Machine-learning estimates, not calculations

Task: estimate the estimated r2SCAN+rVV10 result for a Ta(110) coating on TiAl-terminated Ti3AlC(001) (remark: this method has passed no lab check, and failed one on pairs that react).
Answer: separation work 3.58 J/m2

Q: What does estimated r2SCAN+rVV10 give for P42/mnm RuO2(101) on Pmc21 AlInN2(010) [wurtzite (10-10)] (remark: this method failed a lab check: work of separation)?
A: The ideal work of separation (W_sep) is 1.24 J/m2.

Task: estimate the estimated r2SCAN+rVV10 result for CuAl2(110) (I4/mcm) on top of V2AlC(0001) (P6_3/mmc).
Answer: ideal work of separation (W_sep) 4.51 J/m2

Task: estimate the estimated r2SCAN+rVV10 result for Nb(111) (Im-3m) on top of LaRh(001) (Cmcm).
Answer: ideal work of separation (W_sep) 3.08 J/m2

Q: What does estimated r2SCAN+rVV10 give for Mg(0001) (P6_3/mmc) on top of Y3Ge5(001) (Fdd2)?
A: The ideal work of separation (W_sep) is 1.53 J/m2.

Q: What does estimated r2SCAN+rVV10 give for ZnSnP2(100) (I-42d) on top of CaZrO3(010) (Pnma)?
A: The ideal work of separation (W_sep) is 0.72 J/m2.

Q: What does estimated r2SCAN+rVV10 give for Co(111) (Fm-3m) on top of Co2B(211) (I4/mcm)?
A: The ideal work of separation (W_sep) is 4.66 J/m2.

Q: What does estimated r2SCAN+rVV10 give for Pm-3n Mo3Ge(100) on Fm-3m GeTe(100) (remark: this method failed a lab check: work of separation)?
A: The ideal work of separation (W_sep) is 2.83 J/m2.